# Predictions of a model fitted to DFT for known or invented materials (not first-principles results)

ML-DD-r2SCANH with spin-orbit coupling run on Au1 Ga2 O4 Tl1 in P-6m2 finished: excess of the least direct gap over the band gap by DD-r2SCANH = 1.107 eV
ML-DD-r2SCANH run on Na2 O13 Ti6 in C2/m finished: excess of the least direct gap over the band gap by DD-r2SCANH = 0.043 eV
ML-DD-r2SCANH with spin-orbit coupling run on Si3C2S2 in P42/nmc finished: excess of the least direct gap over the band gap by DD-r2SCANH = 0.030 eV
ML-DD-r2SCANH with spin-orbit coupling run on Al1 As1 Ca2 O6 in P21/c finished: excess of the least direct gap over the band gap by DD-r2SCANH = 0.022 eV
ML-DD-r2SCANH with spin-orbit coupling run on Cl6 Li2 Se1 in P-31m finished: excess of the least direct gap over the band gap by DD-r2SCANH = 0.024 eV
ML-DD-r2SCANH with spin-orbit coupling run on InGa3Cu2SeS6 in Pm finished: excess of the least direct gap over the band gap by DD-r2SCANH = 0.002 eV
ML-DD-r2SCANH with spin-orbit coupling run on Sr3CdO4 in Cmmm finished: excess of the least direct gap over the band gap by DD-r2SCANH = 0.053 eV
ML-DD-r2SCANH with spin-orbit coupling run on LaGa3O6 in Cm finished: excess of the least direct gap over the band gap by DD-r2SCANH = 0.147 eV
ML-DD-r2SCANH with spin-orbit coupling run on Ge1 S4 Zn2 in I-42m finished: excess of the least direct gap over the band gap by DD-r2SCANH = 0.036 eV
ML-DD-r2SCANH with spin-orbit coupling run on Na6 O12 Sb1 Sr4 Ta1 in F222 finished: excess of the least direct gap over the band gap by DD-r2SCANH = 0.025 eV
ML-DD-r2SCANH with spin-orbit coupling run on Cd1 Mg2 S5 Zn2 in Cm finished: excess of the least direct gap over the band gap by DD-r2SCANH = 0.000 eV
ML-DD-r2SCANH with spin-orbit coupling run on Ag1 Sc1 Se2 in P21/c finished: excess of the least direct gap over the band gap by DD-r2SCANH = 0.093 eV